The numbers that follow are not calculations or measurements: all are machine-learned estimates of what the specified method would give. Some random noise has been added.

Question: For Ba(110) on Ni2Si(100) (Co2Si structure) with 4.8 atoms/nm² of N between them (remark: not checked against measurements), what is the film-substrate work of separation (including relaxation, with the impurity remaining on the surface where it is more stable) in estimated r2SCAN? Answer: 1.4 J/m2.
In estimated r2SCAN+rVV10, the work of separation (relaxed, with the impurity staying on whichever surface gives the lower energy) associated with TiN(001) on MnP-type PtSi(011) with Mn impurities at 5.1e14 cm⁻² trapped beneath the film (remark: this method has passed no lab check, and failed one on pairs that react) is 2.8 J/m².
At the estimated r2SCAN+rVV10 level, the work of separation for C49-type TiSi2(001) covered first with 9.5e14 B atoms per square centimetre and then with Al(001) (remark: this method has passed no lab check, and failed one on pairs that react) is 2.17 J/m2.
If you need the relaxed separation work for Ba(110)/B-ended VB2(0001) (aluminium diboride structure) with F at an areal density of 10.0 nm^-2 between film and substrate (remark: this method has passed no lab check, and failed one on pairs that react), estimated r2SCAN+rVV10 gives 2.88 J/m².
The value we adopt for the estimated r2SCAN relaxed work of separation of orthorhombic perovskite-type SrSnO3(001) coated with Pd(111), with B at 11.9 atoms per nm² at the boundary (remark: not checked against measurements) is about 2.0 J/m2.
Property: film-substrate work of separation (including relaxation, with the impurity remaining on the surface where it is more stable); system: an overlayer of Cu(001) on V-ended 211 MAX-type V2AlC(0001) with S at a coverage of 0.12 ML at the buried interface (remark: not checked against measurements); estimated r2SCAN value: 2.8 J/m2.
The entry for the Zn(0001)/ζ-Fe2N-type W2C(101) interface with 1/2 ML of F (remark: this method has passed no lab check, and failed one on pairs that react) records the estimated r2SCAN+rVV10 relaxed separation work (lower of the values for leaving the impurity on the film or on the substrate) as 0.9 J/m².
